Machine-learning estimates for real and hypothetical materials.

- I4/mmm RbAgO(110) on Fm-3m TiN(100): ML-r2SCAN+rVV10 (remark: this method failed a lab check) work of separation 0.82 J/m²